ML-DFT (r2SCAN) gives the Sr-Ca-Al-V compound Sr<sub>3</sub>CaAl<sub>16</sub>V<sub>2</sub> in P4/mmm a predicted band gap E<sub>g</sub> of 0.00 eV.

ML-hybrid DFT (HSE06) gives Pt4Sb9As3 in R3 a predicted band gap E<sub>g</sub> of 0.18 eV.

ML-DFT (r2SCAN) gives TiGaSb (titanium gallium antimonide) in Pnma a predicted band gap E<sub>g</sub> of 0.00 eV.

ML-hybrid DFT (HSE06) gives I1 Li1 O6 Ra2(221) in Fm-3m (from the bulk band edges) an ionization energy of 5.72 eV.

ML-HSE06 with spin–orbit coupling predicts that AlAs0.9375Sb0.0625/Al0.25Ga0.75Sb on CdS0.4375Se0.5625(110) (remark: this method failed a lab check) has a ΔE<sub>v</sub> (first layer relative to the second layer) of -0.93 eV.

ML-hybrid DFT (HSE06) predicts that Ca1 Fe1 O1 S1(100) in Cm (from the bulk band edges) has an ionization energy of 4.73 eV.

ML-hybrid DFT (HSE06) predicts that CsRuS<sub>2</sub> (cesium ruthenium sulfide) in C2/c has a predicted band gap E<sub>g</sub> of 0.86 eV.

ML-r2SCAN+rVV10 predicts that AgMg (110) on paratellurite-type TeO<sub>2</sub> (101) (remark: this method failed a lab check) has an ideal work of separation of 1.59 J/m².